These calculated values have been blurred a little, so none is exact

HfZrO4 (Pc), vacancy of Zr next to interstitial H, an ordered alloy by approximate HSE06 hybrid DFT (remark: v_Zr can rearrange into a lower defect) → binding energy (positive if they attract) (v_Zr(-2) + H_i(+1) → v_Zr–H_i(-1)) 2.04 eV
m-hafnium oxide, Cu in an interstitial position paired with a Sr substitutional on Hf by approximate HSE06 hybrid DFT → binding energy (positive if they attract) (Sr_Hf(-1) + Cu_i(+2) → Sr_Hf–Cu_i(+1)) 1.28 eV
α-alumina, H in an interstitial position paired with a C substitutional on Al by approximate HSE06 hybrid DFT (remark: the host may rearrange around C_Al–H_i(-3); the host may rearrange around C_Al(-2)) → binding energy (positive if they attract) (C_Al(-2) + H_i(-1) → C_Al–H_i(-3)) 3.18 eV
cuprite cuprous oxide, vacant O site paired with a Zn substitutional on Cu by approximate HSE06 hybrid DFT → binding energy (positive if they attract) (Fermi level at the valence band's top) 0.4 eV